Ca7Cd(O2)8 in P1 was studied in ML-r²SCANh, where its predicted bandgap energy equals 4.38 eV.
Within ML-DFT (PBEsol), Hf6OsAs2 in P-62m is found to have a ΔE_f of -0.70 eV per atom.
Within ML-r²SCAN+U, LiSrFeF6 in P21/c (at 300 K) is found to have a κ_lat without phonon-isotope scattering of 1.40 W/(m·K).
CaCd(SeO3)2 in R-3 was studied in ML-HSE06 hybrid DFT, where its predicted bandgap energy equals 5.25 eV.
Within ML-r2SCAN meta-GGA, Li2TeMoO6 in R3 (300 K) is found to have a κ_lat without phonon-isotope scattering of 2.98 W/(m·K).
ZrMnPd4 in R3 was studied in ML-r2SCAN meta-GGA, where its incompressibility equals 158 GPa.
Within ML-HSE06 hybrid DFT, a vacant W site in Ag4W3Se5O3 in P3121 (remark: further charges may be stable) is found to have an acceptor level (0/−) above E_v of 0.45 eV.
Within ML-r²SCAN+U, Hg3FeRhO6 in R-3c (remark: without LO-TO splitting) is found to have a highest Γ-point phonon frequency of 640 1/cm.
Within ML-r²SCAN+rVV10, the (01-11) surface of Ti2Cl3 in P-3m1 is found to have a vacuum work function of 3.76 eV.
Within ML-r2SCAN meta-GGA, CTe2 in P-3m1 is found to have an electrical resistivity at 300 K of 33.4 μΩ-cm.
Within ML-HSE06 hybrid DFT, Al5BiP4 in P21/m is found to have a predicted bandgap energy of 0.45 eV.
Within ML-r2SCAN meta-GGA, the (100) surface of Rb2Zn2Si8O19 in C2 (from the bulk band edges) is found to have an ionisation energy of 6.74 eV.
Within ML-r²SCAN+rVV10, B-Si-O-N glass (cation ratio B:Si = 69:31, N/(N+O) = 0.11) (remark: a learned potential made the glass) is found to have an E-modulus of 42.8 GPa.
Ga2AlAsTe3 in Pc was studied in ML-HSE06 hybrid DFT, where its predicted bandgap energy equals 1.19 eV.
Within ML-r²SCAN+rVV10, amorphous B55Si45 oxynitride with 9% N (remark: a learned potential made the glass) is found to have an E-modulus of 45.6 GPa.
NbSiGe3PO13 in P1 was studied in ML-r2SCAN meta-GGA, where its predicted bandgap energy equals 4.11 eV.